Estimates, from a fitted model

For each compound: ML-estimated Debye temperature [K]; ML-estimated coefficient of thermal conductivity [W/(m K)]
In₆Pt₂Se₁₁ is 186 1.7
YbPdAl₄ is 361 31
Ba₂Y(ZnO₂)₄ is 376 2.0
LaSiPd is 243 5.9
Rb₅Ca₃ is 92.0 19
Se₃Si is 162 2.0
SrSn₀.₁Al₅.₉ is 378 19
MnGeP2 is 368 13
Mg₅₄Au₁₇ is 267 61
TiMn6O23 is 282 2.9
Ni₅.₈₈Li₀.₁₂Cr₆C is 481 3.8
Sr₂CuTe₀.₈₆W₀.₁₄O₆ is 394 2.6
LaCuP₂ is 338 14
F-43m Ga7AlSb8 is 272 12
Ti₃GaCN is 655 19
Ag₃HCo₆B₄O₁₃ is 376 1.9
LaCu0.4Au0.6Sb2 is 222 15
GaF₂ is 269 3.7
SrV₂Ge₄ is 352 2.7
Nb₃Rh₀.₁₉Au₀.₈₁ (No. 223) is 278 8
LiPd₂P is 249 28
InPdY is 223 13
CaPdSi₃ is 383 27
Cd₃Bi₁.₉₉Te₀.₀₁ (No. 164) is 111 2.6
LaHoBr₆ is 168 0.65
YCo2O2 is 401 8
LaPd₂Sn is 194 9
Cd₅As₈S₂O₂₈ is 326 2.4
Dy₀.₉₇Se₀.₀₃ is 182 7.3
SrCa₂As₂ is 267 3.4
Zr₆VBi₂ is 229 5.4
SrPt₀.₉₂Rh₀.₀₈Bi₂ is 172 8